Estimates, from a fitted model

# ML-estimated fundamental band gap [electron volts]; ML-estimated thermal conductivity k [W/(m K)]; ML-estimated enthalpy of formation [eV/atom]
ZnBiKSe₃ = 1.4, 0.59, -0.77
CsRb₀.₄₁Li₀.₅₉P₂Se₈ = 2.2, 0.64, -0.54
Cu₁.₈₅Zn₀.₂₆₄Hg₀.₃₉₆Cd₀.₄₄GeS₄.₁ = 1.7, 1.3, -0.48
Zn₀.₄Mn₀.₆Sb₂Se₄ = 0.8, 0.78, -0.41
Fe₂Ho₆S₁₂Te₃Zn₃ = 1.2, 1.1, -1.57
KSbBi₂S₆ = 1.3, 0.67, -0.50
ZrSb1.95Ce0.05S7 = 1.6, 1.3, -0.72
Cs₀.₆Rb₀.₄SnI₃ = 1.4, 0.29, -1.00
Ag₄NaS₄ = 1.3, 1.0, -0.32
Fe₁.₆₁In₀.₃₉O₃ = 2.0, 7.4, -1.71
GdCd3P3 = 1.0, 2.7, -0.61
KScTe2 = 1.7, 1.9, -1.44
Cd₀.₉Hg₀.₁S = 2.1, 3.6, -0.72
HoIW₀.₉₂Te₀.₀₈O₄ = 2.4, 1.8, -2.56
BaRb₂S₄Sn = 3.3, 0.9, -1.45
MgPtCr₂O₆ = 2.0, 7.5, -2.00
GaSr₂H₇ = 3.4, 2.6, -0.38
NiS₆ = 1.5, 4.0, -0.17
Ru₀.₈Sc₀.₂Br₃ = 1.1, 0.8, -0.75
Co₄As₆ON₁₂ = 2.3, 10, 0.10
Cu₀.₉₂Ni₁.₀₈O = 1.3, 17, -0.68
Ag₂NbRb₂Se₄ = 2.2, 0.59, -0.87
Na₀.₈₁Ag₀.₁₉Ni₅S₈ = 0.46, 3.6, -0.48
Ga₂Tl₂MnS₅ = 2.4, 0.9, -0.80
HgSeBr₅ = 2.5, 0.48, -0.37
Ni₂VIO₇ = 2.3, 2.2, -1.44
Ba₀.₉₅Zn₀.₀₅Te = 3.0, 2.3, -1.95
La₀.₅₅Y₀.₄₅H₃ = 2.2, 3.7, -0.62
PtSi₀.₀₅AsP₀.₉₅ (space group Cc) = 0.52, 14, -0.65
KGe₃P₃ = 1.9, 3.4, -0.29
Ga₈Ce₄N₁₅ = 2.4, 9, -0.89
Cu₀.₉Ag₀.₁GaTe₂ (space group I4̄2d) = 1.3, 3.7, -0.35